LaPtAgO4 [Imma, No. 74]
functional: ML-r2SCAN meta-GGA
hole mass (along c): 2.2 m_e

Na2RhAuH6 [P-3m1]
functional: ML-r2SCAN meta-GGA
hole mass (along c): 0.4 m_e

ZnP4O12 [C2/c, No. 15]
functional: ML-r2SCAN+U
hole mass (along c): 5 m_e

CsZnAuS2 [Cmme]
functional: ML-r2SCAN+rVV10
hole mass (along c): 1.7 m_e

LuLaO3 [Pnma]
functional: ML-r2SCAN meta-GGA
hole mass (along c): 2.2 m_e

C8H14N2O7 [P-1, No. 2]
functional: ML-r2SCAN+rVV10
hole mass (along c): 5 m_e

AlInCl4 [P21/c, No. 14]
functional: ML-r2SCAN+rVV10
hole mass (along c): 4 m_e

Ba3Fe2O6 [R-3c]
functional: ML-r2SCAN+U
hole mass (along c): 4 m_e

Li2SO4 [Cmcm]
functional: ML-r2SCAN meta-GGA
hole mass (along c): 4 m_e

BaCdSeS [Pnma]
functional: ML-r2SCAN+rVV10
hole mass (along c): 1.5 m_e

HgZn3C4O12 [R32, No. 155]
functional: ML-r2SCAN meta-GGA
hole mass (along c): 8 m_e

ZrAs2O7 [P-1, No. 2]
functional: ML-r2SCAN meta-GGA
hole mass (along c): 6 m_e

TiAl2MgN4 [Pc, No. 7]
functional: ML-r2SCAN meta-GGA
hole mass (along c): 2.2 m_e

ZnAgKCl4 [Imma, No. 74]
functional: ML-r2SCAN meta-GGA
hole mass (along c): 4 m_e

Sr2SnS3Br2 [Pnma]
functional: ML-r2SCAN meta-GGA
hole mass (along c): 3 m_e

V6FeAs3O24 [R3, No. 146]
functional: ML-r2SCAN+U
hole mass (along c): 12 m_e